Output of a DFT surrogate for materials that may not exist (not first-principles results)

formula	symmetry	case	theory	remark	result
BaCoGa$_2$Mg	P4/mmm, no. 123	-	ML-r2SCAN meta-GGA	-	bulk modulus 61 GPa
SiSe2	P21/c	As on Si's site	ML-r²SCAN+rVV10 with HSE06 band edges	further charges may be stable	E(0/-) - E$_{VBM}$ 1.7 eV
ordered Ba$_{0.5}$Ca$_{0.5}$ScIn$_3$Pd$_3$	R$\bar{3}$m, No. 166	-	ML-r2SCAN meta-GGA	-	resistivity ρ at 300 K 35 μΩ cm
B$_2$GeHf$_4$Zn	P-6m2, no. 187	-	ML-r2SCAN meta-GGA	-	ΔH$_f$ -0.6 eV atom⁻¹
CuPd(110)/α-cristobalite-structured SiO$_2$(001) stack	-	-	ML-r²SCAN+rVV10 with HSE06 band edges	-	E$_c$ − E$_F$ at the interface 3.7 eV
Ir6Pd2B8Br3	P-1	(101) surface	an ML model of the study of adsorption in HSE06 (starting from r²SCAN's structures)	-	E$_{ads}$(S) from HSE06 -0.6 eV
As$_4$La$_2$Pt$_3$Ru	Amm2, no. 38	-	ML-r2SCAN meta-GGA	-	estimated band gap 0.0 eV
FeAsSe	P21/c	(100) surface	ML-RPBE	-	DFT-RPBE adsorption energy E$_{ads}$ of O 1.0 eV
(10-11) AgLaSTe surface	R-3m, no. 166	from the bulk band edges	ML-r²SCAN+rVV10	-	E$_{vac}$ − E$_{VBM}$ 5.3 eV
ZrO$_2$ covered by Be$_3$Tl	-	-	ML-r2SCAN meta-GGA	a learned potential made the glass	unrelaxed W$_{sep}$ 2.5 J/m²
P-3m1 Tm2O2S(0001) on Fd-3m Si(110)	-	-	ML-r²SCAN+rVV10 with HSE06 band edges	4f levels left out	valence band offset ΔE$_v$ (positive if lower in the substrate) -2.4 eV
amorphous Si58Ta34O8 oxynitride with 11% N	-	-	ML-r2SCAN meta-GGA	a learned potential made the glass	estimated bandgap with tail states 3.0 eV
a-SiO$_2$/a-HfO$_2$ interface with Pm–Ba oxide interlayer (cation ratio 75:25)	-	-	ML-r2SCAN meta-GGA	a learned potential made the glass; this method failed a lab check; the HfO2 is largely crystalline	threshold-voltage change (ΔV$_{TH}$) -0.83 V
Ca$_3$F$_2$Pb	Cmcm, no. 63	V$_{F}$ defect	ML-DD-RSH-CAM	further charges may be stable	E(+/0) - E$_{VBM}$ 0.6 eV
amorphous Ti$_{0.1}$Se$_{0.66}$S$_{0.24}$	-	-	ML-r²SCAN+rVV10	a learned potential made the glass	mass density 3.7 g/cm³
Li$_3$Se$_4$Ta	I4$_1$/a, no. 88	Br$_{Se}$ defect, growth conditions most conducive to defect formation	ML-r²SCAN+rVV10 with HSE06 band edges	further charges may be stable	defect formation energy E^f for a mid-gap Fermi level 1.0 eV